# Predictions of a model fitted to DFT for possibly hypothetical materials (not simulated directly)

[ML-HSE06] KHfS2F [P2_1/m, no. 11], hafnium-site niobium (remark: further charges may be stable): transition level above valence band (+1/0) = 1.6 eV
[ML-HSE06] MoOBr4 [P1], Br vacancy (remark: further charges may be stable): transition level above valence band (+1/0) = 1.1 eV
[ML-HSE06] MgCd4Te5 [I-4m2], Fe on Mg's site (remark: further charges may be stable): transition level above valence band (+1/0) = 0.1 eV
[ML-r2SCAN with HSE06 band edges] copper cadmium germanium selenide [I-42m, no. 121], hydrogen in an interstitial position (remark: further charges may be stable): transition level above valence band (+1/0) = 0.8 eV
[ML-r2SCAN with HSE06 band edges] lithium nitridoferrate(II) [P-1, no. 2], vacant nitrogen site (remark: further charges may be stable): transition level above valence band (+1/0) = 1.4 eV
[ML-r2SCAN with HSE06 band edges] silicon carbide [P6_3mc, no. 186], silicon-site arsenic (remark: further charges may be stable): transition level above valence band (+1/0) = 2.9 eV
[ML-DD-RSH-CAM] NaCuZrS3 [Cmcm, no. 63], copper-site magnesium (remark: further charges may be stable): transition level above valence band (+1/0) = 1.7 eV
[ML-r2SCAN+rVV10 with HSE06 band edges] BaLaAuTeSe2 [Cmcm, no. 63], lanthanum-site zirconium (remark: further charges may be stable): transition level above valence band (+1/0) = 1.2 eV
[ML-r2SCAN with HSE06 band edges] RbNbS3 [C2/c], S vacancy (remark: further charges may be stable): transition level above valence band (+1/0) = 1.5 eV
[ML-HSE06] ZnTa2O6 [Pbcn], Dy on Zn's site (remark: further charges may be stable; 4f levels left out): transition level above valence band (+1/0) = 4.6 eV
[ML-HSE06] indium(III) sulfide [I4_1/amd, no. 141], native indium interstitial (remark: further charges may be stable): transition level above valence band (+1/0) = 1.9 eV
[ML-r2SCAN with HSE06 band edges] KGeO(PO4) [P1], F on O's site (remark: further charges may be stable): transition level above valence band (+1/0) = 4.4 eV
[ML-HSE06] Ag2ZnGeS4 [I-4, no. 82], germanium-site carbon (remark: further charges may be stable): transition level above valence band (+1/0) = 0.2 eV
[ML-HSE06] arsenic(III) sulfide [P-1, no. 2], arsenic-site oxygen (remark: further charges may be stable): transition level above valence band (+1/0) = 0.7 eV
[ML-r2SCAN+rVV10 with HSE06 band edges] Ca3Si2As4 [C2/c, no. 15], vacant calcium site (remark: further charges may be stable): transition level above valence band (+1/0) = 0.1 eV
[ML-HSE06] K6In6RuPt2O18 [Fmm2], Ag on K's site (remark: further charges may be stable): transition level above valence band (+1/0) = 0.5 eV
[ML-HSE06] Cs3Y(PO4)2 [P2_1, no. 4], yttrium-site zirconium (remark: further charges may be stable): transition level above valence band (+1/0) = 5.3 eV
[ML-DD-RSH-CAM] MgS2O5 [Cc, no. 9], oxygen-site arsenic (remark: further charges may be stable): transition level above valence band (+1/0) = 3.3 eV
[ML-r2SCAN+rVV10 with HSE06 band edges] C12H23NO4 [Cc, no. 9], vacant oxygen site (remark: further charges may be stable): transition level above valence band (+1/0) = 1.6 eV
[ML-HSE06] Sc2TeSe2 [Immm, no. 71], tellurium-site bromine (remark: further charges may be stable): transition level above valence band (+1/0) = 1.4 eV
[ML-HSE06] Ca5MgS6 [C2/m, no. 12], vacant sulfur site (remark: further charges may be stable): transition level above valence band (+1/0) = 2.8 eV
[ML-r2SCAN with HSE06 band edges] ThTaN3 [R3c, no. 161], vacant nitrogen site (remark: further charges may be stable): transition level above valence band (+1/0) = 2.5 eV
[ML-DD-RSH-CAM] La20Cu9O40 [P-1, no. 2], vacant oxygen site (remark: further charges may be stable): transition level above valence band (+1/0) = 1.7 eV
[ML-DD-RSH-CAM] barium uranate [P2_1/c, no. 14], oxygen-site fluorine (remark: further charges may be stable): transition level above valence band (+1/0) = 2.7 eV